Estimated by a model fitted to DFT

[ML-r2SCAN+rVV10] P63/mcm Ti5Si3(0001) on P-3m1 Nd2O3(0001) (remark: this method failed a lab check: work of separation): interfacial work of separation = 1.94 J m⁻²
[ML-r2SCAN+rVV10] NbFeSb(110) covered by MgAl₂O₄(110): interfacial work of separation = 2.04 J m⁻²
[ML-r2SCAN+rVV10] Pbca HfO2(010) on R3m CsGeI3(11-20): interfacial work of separation = 0.55 J m⁻²
[ML-r2SCAN+rVV10] LaCuOS(001) covered by Fe(100) (remark: this method failed a lab check: work of separation): interfacial work of separation = 2.25 J m⁻²